Estimated by a model fitted to DFT

Compound & System & Functional & Migration barrier [eV] \\
\hline
C & O_i carrying total charge 0, diamond-cubic & ML-estimated HSE06 & 3.69 \\
BAs & vacancy-mediated Ag_B (V_B partner), q = 0, zinc-blende & estimated r2SCAN & 3.22 \\